Approximate values: calculated results with some random noise added.

At the approximate HSE06 level, the E_bind (neutral pair from neutral constituents, isolated defects minus complex) for the vacancy–N complex (v_Zn–N_Te) in TeZn (remark: N_Te–v_Zn can rearrange into a lower defect) is about 0.18 eV.
The (2+/+) charge transition level above the VBM for the C–S complex (C_i–S_C) in 4H-CSi (remark: S_C–C_i(+2) is lower with its parts further apart), according to approximate HSE06, is about 0.77 eV.
For the Zn–Al complex (Zn_In–Al_In) in bixbyite In2O3, we find the approximate PBE0 E_bind ((Al_In-Zn_In)′ formed from Al_In× + Zn_In′, isolated defects minus complex) to be 0.0 eV.
Result for Sb in place of As at the interface of In0.25Ga0.75As on GaAs(001) (1.56×10¹⁴ per cm²), approximate HSE06 level, dopant energy at the interface relative to that in bulk GaAs: about 0.00 eV.
The predicted metastable (0/-) charge transition level above the VBM for C on O's site next to Y on Hf's site in HfZrO4 (Pc, an ordered alloy), using approximate r²SCAN, is about 2.19 eV.
